Surrogate-model predictions

When a NbIr (110) (P4/mmm)/HfIr3 (111) (Pm-3m) stack is calculated with ML-estimated r2SCAN+rVV10, the work of separation W_sep is 5.55 J m⁻².
We ran ML-estimated r2SCAN+rVV10 on a TaNi2 (001) (I4/mmm)/SrTiN2 (001) (P4/nmm) stack (remark: this method failed a lab check: work of separation) and found that its work of separation W_sep is 1.45 J m⁻².
We ran ML-estimated r2SCAN+rVV10 on Fm-3m HoTe(100) on P-6m2 WN(10-12) and found that its work of separation W_sep is 2.33 J m⁻².
We ran ML-estimated r2SCAN+rVV10 on an Ag (100) (Fm-3m)/Au (110) (Fm-3m) stack and found that its work of separation W_sep is 2.25 J m⁻².
When P21/m ZrTe3(10-1) on I41md TaP(001) is calculated with ML-estimated r2SCAN+rVV10, the work of separation W_sep is 2.66 J m⁻².
When a PtTe (0001) (R-3m)/VN (100) (Fm-3m) stack is calculated with ML-estimated r2SCAN+rVV10, the work of separation W_sep is 0.92 J m⁻².
When Pm-3m ThRh3(110) on I-42d CuGaS2(101) is calculated with ML-estimated r2SCAN+rVV10 (remark: this method failed a lab check: work of separation), the work of separation W_sep is 2.33 J m⁻².
When a TiGe2 (111) (Fddd)/LaS (100) (Fm-3m) stack is calculated with ML-estimated r2SCAN+rVV10, the work of separation W_sep is 1.43 J m⁻².
When a Nb (100) (Im-3m)/SnF4 (001) (I4/mmm) stack is calculated with ML-estimated r2SCAN+rVV10 (remark: this method failed a lab check: work of separation), the work of separation W_sep is 2.89 J m⁻².
When a ScNi2 (111) (Fd-3m)/ZnSnF6 (01-12) (R-3) stack is calculated with ML-estimated r2SCAN+rVV10 (remark: this method failed a lab check: work of separation), the work of separation W_sep is 3.38 J m⁻².
We ran ML-estimated r2SCAN+rVV10 on a Co (111) (Fm-3m)/Nb5Se4 (110) (I4/m) stack and found that its work of separation W_sep is 2.25 J m⁻².
When a Pt2Ge (10-10) (P-62m)/HoS (100) (Fm-3m) stack is calculated with ML-estimated r2SCAN+rVV10, the work of separation W_sep is 2.15 J m⁻².
We ran ML-estimated r2SCAN+rVV10 on Pmmn RuB2(001) on P63/mmc Cd(10-10) and found that its work of separation W_sep is 2.94 J m⁻².
When a ScAs (100) (Fm-3m)/VN (100) (Fm-3m) stack is calculated with ML-estimated r2SCAN+rVV10, the work of separation W_sep is 1.17 J m⁻².
When a BN (0001) (P6_3/mmc)/BaSnO3 (110) (Pm-3m) stack is calculated with ML-estimated r2SCAN+rVV10, the work of separation W_sep is 0.72 J m⁻².
We ran ML-estimated r2SCAN+rVV10 on a Nb6C5 (110) (C2/m)/Mg2NF (101) (I4_1/amd) stack (remark: this method failed a lab check: work of separation) and found that its work of separation W_sep is 1.43 J m⁻².